ML-r2SCAN, quasi-harmonic to first order predicts that BiTiSbO6 (P42nm, #102) has a r2SCAN-calculated average linear thermal expansivity at T = 300 K of 5.2 ppm/°C.
ML-r2SCAN predicts that KSi3 (P1, #1) has a direction-averaged coefficient of linear thermal expansion (CLTE) at 300 K of 16.6 ppm/°C.
ML-r2SCAN, quasi-harmonic to first order predicts that TiRu4Zn (F-43m) has a r2SCAN-calculated average linear thermal expansivity at T = 300 K of 8.5 ppm/°C.
ML-r2SCAN+rVV10 predicts that Ga2SbAs (P-4m2, #115) has a direction-averaged coefficient of linear thermal expansion (CLTE) at 300 K of 6.6 ppm/°C.
ML-r2SCAN predicts that Sr4GeTe2 (P1, #1) has a direction-averaged coefficient of linear thermal expansion (CLTE) at 300 K of 16.4 ppm/°C.
ML-r2SCAN, quasi-harmonic to first order gives CaSb4O9 (P2/c, #13) a r2SCAN-calculated average linear thermal expansivity at T = 300 K of 6.7 ppm/°C.
ML-r2SCAN, quasi-harmonic to first order predicts that Zr6Pd2Au (I4/mmm, #139) has a r2SCAN-calculated average linear thermal expansivity at T = 300 K of 8.9 ppm/°C.
ML-r2SCAN+rVV10 gives Ta2BeV4In2Ag4S16 (P-1, #2) a direction-averaged coefficient of linear thermal expansion (CLTE) at 300 K of 11.9 ppm/°C.
ML-r2SCAN, quasi-harmonic to first order predicts that Ca3Co4As4 (I-43m) has a r2SCAN-calculated average linear thermal expansivity at T = 300 K of 12.8 ppm/°C.
ML-r2SCAN, quasi-harmonic to first order gives MnIn4SnS8 (R3m, #160) a r2SCAN-calculated average linear thermal expansivity at T = 300 K of 10.5 ppm/°C.
ML-r2SCAN, quasi-harmonic to first order gives HfZrB4 (P6/mmm, #191) a r2SCAN-calculated average linear thermal expansivity at T = 300 K of 5.1 ppm/°C.
ML-r2SCAN, quasi-harmonic to first order predicts that GeSn (F-43m, #216) has a r2SCAN-calculated average linear thermal expansivity at T = 300 K of 6.2 ppm/°C.
ML-r2SCAN, quasi-harmonic to first order predicts that Zr4Si3BIr6Au2 (R-3m, #166) has a r2SCAN-calculated average linear thermal expansivity at T = 300 K of 7.7 ppm/°C.
ML-r2SCAN predicts that YNiGe3 (I4mm, #107) has a direction-averaged coefficient of linear thermal expansion (CLTE) at 300 K of 14.1 ppm/°C.
ML-r2SCAN predicts that Nb2RuIr5 (Pbam, #55) has a direction-averaged coefficient of linear thermal expansion (CLTE) at 300 K of 6.4 ppm/°C.
ML-r2SCAN, quasi-harmonic to first order predicts that BaCaO2 (R-3m, #166) has a r2SCAN-calculated average linear thermal expansivity at T = 300 K of 15.1 ppm/°C.